Calculated results with some random noise added

- HfO2 in Pca21, Sr on the Hf sublattice directly beside Sr at a site normally held by Hf: approximate HSE06 (remark: the host may rearrange around Sr_Hf–Sr_Hf(+2); the host may rearrange around Sr_Hf(+1)) energy lowering upon pairing, Sr_Hf(+1) + Sr_Hf(+1) → Sr_Hf–Sr_Hf(+2) 0.41 eV
- 4H-SiC, Ge on Si's site next to S on C's site: approximate HSE06 binding energy (positive if they attract) (Ge_Si(0) + S_C(0) → Ge_Si–S_C(0)) 0.01 eV
- hexagonal BN, nearest-neighbor pair of a H_i interstitial and a C_N substitution: approximate HSE06 (remark: C_N–H_i(-2) is lower with its parts further apart) defect-pair binding energy for C_N(-1) + H_i(-1) → C_N–H_i(-2) -0.58 eV
- zinc-blende BAs, As on B's site next to C on As's site: approximate HSE06 (remark: As_B–C_As(+1) can rearrange into a lower defect; As_B–C_As can rearrange into a lower defect) charge-conserving binding energy for As_B(+2) + C_As(-1) → As_B–C_As(+1) 1.98 eV
- HfZrO4 in Pc, C_O-N_O pair, an ordered alloy: approximate HSE06 (remark: a level of C_O–N_O may be missing) binding energy (positive if they attract) (between neutral defects) 3.54 eV
- α-quartz SiO2, substitutional Al on the Si site immediately neighbouring the N-on-O substitution: approximate HSE06 binding energy for all-neutral constituents 1.75 eV
- diamond, substitutional O on the C sublattice next to Sn at a C site: approximate HSE06 binding energy when E_F lies at the valence band's top 2.84 eV
- wurtzite AlN, Zr_Al substitution beside a Mg_Al substitution: approximate HSE06 binding energy (positive if they attract) (Mg_Al(-1) + Zr_Al(0) → Mg_Al–Zr_Al(-1)) -0.46 eV
- hafnon, HfSiO4, O vacancy and the O vacancy on neighbouring sites: approximate HSE06 binding energy (positive if they attract) (v_O(-2) + v_O(-2) → v_O–v_O(-4)) -0.08 eV
- cubic Sc2O3 in Ia-3, V_O-V_O pair: approximate HSE06 binding energy associated with v_O(0) + v_O(0) → v_O–v_O(0) 0.32 eV
- zinc-blende ZnTe, P_Te-V_Te pair: approximate HSE06 (remark: P_Te–v_Te can rearrange into a lower defect; v_Te can rearrange into a lower defect) binding energy evaluated at the valence band's top 0.54 eV
- rock-salt MgO, Li_Mg-N_O pair: approximate HSE06 (remark: N_O(+4) may not be converged) complex binding energy with E_F at the valence band's top 3.15 eV
- wurtzite ZnO in P63mc, nearest-neighbor pair of Na at a Zn site and Ga on the Zn site: approximate HSE06 (remark: a level of Na_Zn may be missing) binding energy (positive if they attract) (between neutral defects) 2.79 eV
- 2H-MoS2, nearest-neighbor pair of a missing Mo atom and a vacant Mo site: approximate HSE06 (remark: v_Mo–v_Mo can rearrange into a lower defect) stabilization energy of the pair in v_Mo(0) + v_Mo(0) → v_Mo–v_Mo(0) 2.58 eV
- crystalline InGaZnO4, with Ga and Zn ordered in rows, N on O's site next to W on In's site: approximate HSE06 E_B (neutral) 2.08 eV
- rutile SnO2, one Al atom in place of a host Sn atom in the first coordination shell of a single O vacancy: approximate HSE06 energy released by the reaction Al_Sn(-1) + v_O(+2) → Al_Sn–v_O(+1) 1.05 eV